According to ML-r2SCAN, Sn₂ZnLu (P4/nmm) has a largest principal plasma frequency of 6.02 eV.

According to ML-r2SCAN+U, Mn2Cr2H5F5 (Immm) has a d ln M/d ln V of 0.10.

At the ML-HSE06 + spin-orbit coupling level, In0.875Ga0.125As/In0.4375Al0.5625As on InP(001) shows an estimated band gap of In₀.₈₇₅Ga₀.₁₂₅As of 0.364 eV.

At the ML-r2SCAN level, Cs₃NaAs₃P₉Ru₈O₄₈ (Cm) (300 K) shows a percent of lattice heat conduction due to interband phonon tunneling of 20.0.